Surrogate-model predictions.

Within ML-DFT (r2SCAN), GaInTiNaSbO8 [Pnma, No. 62] (remark: without LO-TO splitting) is found to have a maximum zone-center phonon frequency (no LO-TO splitting) of 832 cm^-1.
MgCaTe2 [P3m1, No. 156] was studied in ML-r2SCAN+rVV10 (remark: without LO-TO splitting), where its maximum zone-center phonon frequency (no LO-TO splitting) equals 259 cm^-1.